Mo (space group Im3̄m), Sn in dilute solid solution / ML-r2SCAN / solution energy referenced to the solute's elemental chemical potential 0.58 eV
Dy₃Ga₅O₁₂ (space group Imm2) / ML-HSE06 / ε_∞ 3.63
I-42d MgGeAs2(110) on I4/mcm SrS2(112) / ML-r2SCAN+rVV10 (remark: this method failed a lab check) / ideal work of separation (W_sep) 0.90 J m⁻²
NaSn2As3 (space group Cmc21) / ML-HSE06 / estimated band gap E_g 0.82 eV
BaLa₂O₄ (space group Fd3̄m), O interstitial (Oᵢ) / ML-HSE06 (remark: further charges may be stable) / charge-state transition level (+/0) referenced to the VBM 0.48 eV
Ba₂Bi₂O₅ (space group P3̄) / ML-HSE06 / estimated band gap E_g 3.43 eV
KCr3Ir2S8 (space group C2/m) / ML-r2SCAN / shear modulus μ 36.4 GPa
LaCrSeO₆ (space group P3̄1c) / ML-r2SCAN+U / estimated band gap E_g 2.60 eV